| crystal | symmetry | case | theory | remark | result |
|---|---|---|---|---|---|
| amorphous Si$_{0.33}$P$_{0.25}$Ca$_{0.25}$Al$_{0.17}$O$_{1.79}$ | - | - | ML-r²SCAN with HSE06's shift | a learned potential made the glass; this method failed a lab check | estimated Tauc gap energy E$_{T}$ 7.0 eV |
| K3InGa2Ge3 | Pc | - | ML-DFT-r2SCAN | - | orientation-averaged linear expansion coefficient α(300 K) 20 ppm/K |
| CdS(0001) with a Tl overlayer | - | - | ML-DFT-r2SCAN | - | interfacial energy γ 0.1 J/m² |
| La7MnFe4Si12Pd16 | Cm | - | ML-DFT-r2SCAN | - | ΔE$_{f}$ -0.8 eV per atom |
| Cs3AlO3 | P21/c | - | ML-DFT-r2SCAN | - | high-frequency dielectric constant 3.1 |
| amorphous Ta$_{0.63}$Pb$_{0.28}$Bi$_{0.09}$O$_{1.99}$ | - | - | ML-r²SCAN with HSE06's shift | a learned potential made the glass; this method failed a lab check | estimated Tauc gap energy E$_{T}$ 4.1 eV |
| Li6SmSb3 | Amm2 | - | ML-DFT-r2SCAN | 4f levels left out | estimated E$_{gap}$ 0.4 eV |
| BaCaMnCdAt$_{2}$O$_{4}$ | P-1, #2 | - | ML-DFT-HSE06 | - | estimated E$_{gap}$ 2.1 eV |
| K2Ba14Ge3Te9 | R3 | - | ML-r²SCAN+rVV10 | - | ΔE$_{f}$ -1.5 eV per atom |
| BaWO4 | Pnma | neutral W vacancy, W-rich | ML-DFT-r2SCAN | - | formation enthalpy 12.8 eV |
| amorphous BAlO$_{x}$N$_{y}$ (B:Al = 76:24, O:N = 60:40) | - | - | ML-r²SCAN+rVV10 | a learned potential made the glass | ρ 2.3 g/cc |
| F-terminated diamond(100) with a Ru$_{2}$B$_{3}$ overlayer | - | - | ML-DFT-r2SCAN | - | interfacial energy γ -2.3 J/m² |
| Ba6GeO8 | Fm-3m | - | ML-DFT-r2SCAN | - | effective mass of electrons 0.4 mₑ |
| Sr$_{2}$Bi$_{2}$O$_{2}$Se$_{3}$ | C2/m, #12 | phosphorus at the selenium position (P$_{\mathrm{Se}}$), at the chemical potential limit most favorable to the defect | ML-r²SCAN with HSE06 band edges | further charges may be stable | formation energy for E$_{F}$ in the middle of the band gap 1.9 eV |
| niobium (Nb) | - | isolated Ge impurity | ML-DFT-r2SCAN | - | enthalpy of dissolution of the solute from its elemental form -1.0 eV |
| cubic BeSe(111)B contacted by face-centered cubic Pd(100), fit 4 | - | - | ML-r²SCAN+rVV10 with HSE06 band edges | this method failed a lab check | barrier height Φ$_{Bn}$ 2.1 eV |
| Sm$_{3}$Pd$_{7}$Ga$_{4}$ | C2/m, #12 | (112) surface plane | ML-RPBE | - | RPBE ΔE$_{ads}$(*C) 3.1 eV |
| hexagonal K$_{3}$Bi(0001) on a rhombohedral Al$_{2}$O$_{3}$(01-12) substrate | - | - | ML-r²SCAN+rVV10 with HSE06 band edges | - | valence band offset of K$_{3}$Bi with respect to Al$_{2}$O$_{3}$ 4.5 eV |
| VLaSi | P-3m1, #164 | (10-11) surface plane | ML-DFT-r2SCAN | - | E$_{vac}$ − E$_{F}$ 3.0 eV |
| Li(110) on top of TiO$_{2}$(110) (brookite structure) | - | - | ML-r²SCAN+rVV10 with HSE06 band edges | - | barrier height Φ$_{Bn}$ 0.2 eV |
| Ir(111) on OsB2(210) (ruthenium diboride structure) | - | - | ML-r²SCAN+rVV10 | this method failed a lab check | work of separation 3.9 J/m² |
| Sr$_{7}$ZrPt$_{7}$Se$_{2}$S$_{7}$ | P2$_{1}$/c, #14 | (20-1) surface plane | ML-DFT-r2SCAN | - | VBM depth below vacuum 3.7 eV |
| Ti2TaNb8 | C2/m | - | ML-DFT-r2SCAN | - | modulus of rigidity 31 GPa |
| β-In0.25Ga1.75O3/β-Al1.5Ga0.5O3 on β-Al1.5In0.5O3(001) | - | - | an ML model of a dielectric-dependent hybrid + spin-orbit coupling | this method failed a lab check | conduction band offset of β-Al$_{1.5}$Ga$_{0.5}$O$_{3}$ with respect to β-In$_{0.25}$Ga$_{1.75}$O$_{3}$ 1.4 eV |
| α-In$_{2}$Se$_{3}$ monolayer (tetrahedral In down) in contact with Ag(100) | - | - | ML-r²SCAN+rVV10 with HSE06 band edges | this method failed a lab check | barrier height Φ$_{Bn}$ 0.1 eV |
| NaInTeS | I212121 | - | ML-r²SCAN+rVV10 | - | estimated E$_{gap}$ 2.0 eV |
| Zn(0001) on C(110) (diamond structure) | - | - | ML-r²SCAN+rVV10 | this method failed a lab check | work of separation 2.4 J/m² |
| Ga$_{4}$Zn$_{5}$Al | C2/m, #12 | - | ML-DFT-r2SCAN | - | intraband plasma frequency 8.3 eV |
| amorphous Zr$_{0.52}$W$_{0.48}$O$_{2.48}$ | - | - | ML-r²SCAN+rVV10 | a learned potential made the glass | ΔE$_{form}$ -2.9 eV per atom |
| Co$_{6}$Si$_{2}$P | P-62m, #189 | (10-10) surface plane | ML-DFT-r2SCAN | - | E$_{vac}$ − E$_{F}$ 4.8 eV |
| CsTlIn2TeSe3 | C2/c | - | ML-r²SCAN+rVV10 | - | B$_{0}$ 21 GPa |
| amorphous Ge$_{30}$Sn$_{16}$Te$_{54}$ | - | - | ML-DFT-r2SCAN | a learned potential made the glass | static k value 37 |